# Approximate values from a learned model for possibly hypothetical materials (not simulated directly)

We ran ML-r2SCAN on AlAu2Ga2 in #59 and found that its plasma frequency is 6.57 eV.
When InAlAs2 covered by a-SiZrO4 is calculated with ML-r²SCAN with hybrid band edges (remark: a learned potential made the glass; this method failed a lab check), the electron barrier is 2.09 eV.
We ran ML-HSE06+D3 on AlIn3Se3Te4Zn2 in #82 and found that its estimated band gap is 1.06 eV.
When an O atom occupying a P lattice site in CoP3 skutterudite is calculated with ML-r²SCAN with HSE06 band edges (remark: further charges may be stable), the transition level above valence band (0/-1) is 0.01 eV.
We ran ML-r²SCAN+rVV10 on bilayer SnIn2Te4 (remark: this method failed a lab check) and found that its work of separation is 0.287 J/m².
When rhombohedral NaHF2(11-20) contacted by C15 ZrW2(110) is calculated with ML-r²SCAN+rVV10 with HSE06 band edges (remark: this method failed a lab check), the electron barrier is 1.88 eV.
We ran ML-r2SCAN on a-Y0.61Pb0.39O0.75N0.37 (remark: a learned potential made the glass) and found that its static dielectric constant is 21.5.
When the interface of LaInO3 with SrZrO3, strained to La0.5Bi0.5ScO3 (001) is calculated with an ML model of a dielectric-dependent hybrid with spin–orbit coupling (remark: this method failed a lab check), the electron barrier from the first layer into the second is 0.28 eV.
When Al9B7Fe6Mn4Ti3 in #174 is calculated with ML-r2SCAN, the formation energy is -0.40 eV/atom.
When a RhTe2 contact to WS2 monolayer is calculated with ML-r²SCAN+rVV10, the unrelaxed work of separation is 0.30 J/m².
When the (110) surface plane of Ca2Pd2Sc in #15 is calculated with ML-r2SCAN, the work function is 2.62 eV.
We ran ML-DD-RSH-CAM on a P atom occupying a Te lattice site in O2Te in #19 (remark: further charges may be stable) and found that its transition level above valence band (0/-1) is 1.95 eV.
When BaLaTlZn in #71 is calculated with ML-r²SCAN+rVV10, the plasma frequency is 2.84 eV.
We ran ML-r²SCAN with hybrid band edges on AlGaAs2 covered by a-Hf0.6Sc0.4O1.8 (remark: a learned potential made the glass; this method failed a lab check) and found that its electron barrier is 1.34 eV.
We ran ML-r²SCAN+rVV10 on the (10-1) surface of Mg2SiTe4 in P21/m and found that its ionization energy is 5.12 eV.
We ran ML-HSE06 on a Te atom occupying a Sb lattice site in MgO4Sb2 in #135 (remark: further charges may be stable) and found that its transition level above valence band (+1/0) is 2.65 eV.